Surrogate-model predictions for known or invented materials (not first-principles results):

At the ML-r2SCAN level, Ba2SnS4 (P21/m) shows a r2SCAN electronic dielectric constant of 4.74.
At the ML-r²SCAN+U and HSE06 level, Sr2AcCrWO8 (P21/c) shows an ε_inf of 4.52.